These calculated values have been blurred a little, so none is exact.

The approximate r²SCAN number for the (3−/0) charge transition level above the VBM of a complex of substitutional F on the O site and a Hf vacancy defect (F_O–Vac_Hf) in ZrHfO4 (Pc, atomically ordered alloy) (remark: the host may rearrange around F_O–v_Hf(0); F_O–v_Hf can rearrange into a lower defect) is about 0.62 eV.
The table lists the approximate PBE0 (0/+) charge transition level above the VBM for a complex of substitutional Mg on the Al site and substitutional Mg on the Al site (Mg_Al–Mg_Al) in AlN as 0.31 eV.
For the (−/+) charge transition level above the VBM of La on Al's site next to interstitial Cu in alpha-Al2O3 (R-3c) (remark: the host may rearrange around La_Al–Cu_i(-1)), approximate PBE0 yields about 7.5 eV.
Method: approximate r²SCAN; property: (6−/5−) charge transition level above the VBM; structure: a complex of substitutional Ta on the Hf site and a H interstitial (Ta_Hf–H_i) in ZrHfO4 (Pc, atomically ordered alloy) (remark: some electrons of Ta_Hf–H_i(-5) may be the host's own; Ta_Hf–H_i(-5) may not be converged; some electrons of Ta_Hf–H_i(-6) may be the host's own; Ta_Hf–H_i(-6) may not be converged; the host may rearrange around Ta_Hf–H_i(-6)); value: about 4.5 eV.
The (0/+) charge transition level above the VBM for a complex of B on a lattice site and S on a lattice site (B_Ge–S_Ge) in Ge, according to approximate r²SCAN, is 0.2 eV.
The approximate PBE0 data give the (0/+) charge transition level above the VBM for a complex of substitutional Al on the Hf site and substitutional Zr on the Hf site (Al_Hf–Zr_Hf) in monoclinic HfO2 (P21/c) (remark: the host may rearrange around Al_Hf–Zr_Hf(+1)) as 0.75 eV.
